# Machine-learning estimates for materials that may not exist

With ML-r2SCAN, we obtain for Sr2Sn5Ga4 [Fmmm, No. 69] an energy of formation of -0.24 eV/atom.
With ML-r2SCAN, we obtain for a FeCo2Si/AlN(10-10) stack an interface energy of 3.41 J/m².
Calculations on a Cu interstitial defect in Sb2(SO4)3 [R-3c, No. 167] with an ML model of the study of a defect (r2SCAN, against HSE06's band edges) (remark: further charges may be stable) yield a defect's formation energy in mid-gap, under the growth that favours it of 1.42 eV.
With ML-r2SCAN, we obtain for SrP3 [C2/m, No. 12] (remark: without LO-TO splitting) a top optical phonon of 455 cm-1.
With ML-HSE06 + SOC, we obtain for the junction between CdS1−xTex (x = 0.25) and Hg0.25Zn0.375Mg0.375S0.4375Se0.5625 grown on InAs0.125P0.875(110) (remark: this method failed a lab check) a hole barrier from the first layer into the second of 0.41 eV.
Calculations on non-crystalline Ta2O5-La2O3-HfO2 (molar ratio 60.2:16.8:23) with ML-r2SCAN+rVV10 (remark: a learned potential made the glass) yield a density of 7.69 g/cm³.
With ML-HSE06 on a learned potential's paths, we obtain for migration of the Mo vacancy in BiMo3Pb2O10 [Cmcm, No. 63] (ion charge: 3, path: the easiest) a migration barrier of 2.59 eV.
Calculations on the (001) surface of TiY2O7 [C2/c] with ML-r2SCAN yield a surface energy of 0.74 J/m2.
With ML-r2SCAN+D3, we obtain for non-crystalline Se57Sb25Si18 (remark: a learned potential made the glass) a predicted gap without tail states of 1.86 eV.
Calculations on Ti4Fe3Pd4Sn4 [P3, No. 143] with ML-r2SCAN yield a plasma frequency of 1.66 eV.
With ML-r2SCAN, we obtain for Mg4In2Sn9Pd6 [Cmmm, No. 65] an energy of formation of -0.37 eV/atom.
With ML-r2SCAN, we obtain for LiBe3Gd(PO4)3F [P-3, No. 147] (T/K = 300) an isotopically pure lattice thermal conductivity of 4.2 W/(m K).
With ML-r2SCAN+rVV10, we obtain for Sr2NiPd [R3m, No. 160] a predicted band gap of 0.00 eV.
Calculations on Si with a Sm0.8Ta0.2O1.7 overlayer with ML-r2SCAN with hybrid band edges (remark: a learned potential made the glass; this method failed a lab check; 4f levels left out) yield an electron barrier of 1.62 eV.
With ML-r2SCAN, we obtain for Sc4Zr3O12 [R3] an electronic permittivity by r2SCAN of 4.70.
With ML-r2SCAN+rVV10 with HSE06 band edges, we obtain for a vacant Se site in Ba3SiSe5 [Pnma, No. 62] (remark: further charges may be stable) a transition level above valence band (0/-1) of 2.68 eV.
Calculations on LiH(100)/Cu(111), coincidence cell 2 with ML-r2SCAN+rVV10 (remark: this method failed a lab check) yield a work of separation of 1.31 J/m².
Calculations on CaZn2As2(0001)/BaZnF4(010) with ML-r2SCAN+rVV10 (remark: this method failed a lab check) yield a work of separation of 0.47 J/m².
Calculations on Zr2CuAu3 [P4mm] with ML-r2SCAN yield a bulk modulus of 153 GPa.
With ML-r2SCAN, we obtain for Sr10Zn5W4MoO30 [I4/m] a hole mass of 1.69 m_e.
Calculations on Pm on the Sr site in SrGa2P2 [P21/c, No. 14] (optimal growth conditions for forming the defect) with ML-r2SCAN+rVV10 with HSE06 band edges (remark: further charges may be stable) yield a formation energy with Fermi level in mid gap of 0.69 eV.
With ML-r2SCAN+rVV10 with HSE06 band edges, we obtain for monolayer HfS2 on Ag(100) (remark: this method failed a lab check) an electron barrier of 0.25 eV.
With ML-r2SCAN, we obtain for InAuSeS [R3] a bulk modulus of 19.0 GPa.
With ML-r2SCAN+rVV10, we obtain for PtGe5Se4 [I-42d] a shear modulus of 24.6 GPa.